# A fitted model's guesses

With ML-r²SCAN, we obtain for the Ca-Mg-Sn compound Ca₂Mg₃Sn₂ (C2/m) a plasma frequency along the direction where it is lowest of 2.52 eV.

With ML-r²SCAN+rVV10, we obtain for amorphous Pb47La28Bi25 oxide (remark: a learned potential made the glass) an average cation CN of 4.60.

Calculations on the Sc-Co-Au compound ScCoAu₄ (C2/m) with ML-r²SCAN yield an Im ε_inter at ħω = 2 eV of 21.7.

Calculations on C₁₂H₁₆F₆I₂O₄Cr₂ (P1̄) with ML-r²SCAN+rVV10 yield a longitudinal wave speed cL of 2.89 km s⁻¹.

Calculations on the (010) surface of K4CdTeBr3Cl (P2/c) with ML-r²SCAN+rVV10 yield an estimated Eg,surf of 2.10 eV.

Calculations on LaY3Al4O12 (Pm) with ML-HSE yield an optical refractive index of 1.94.

With ML-r²SCAN, we obtain for ZrNbMo2Co2 (Amm2) a ħω of the lowest plasmon of 14.0 eV.

With ML-r²SCAN, we obtain for Y₂Au₃Al₄Si (yttrium gold aluminum silicide) (P4̄m2) a plasmonic figure of merit −ε′/ε″ at 633 nm of 0.05.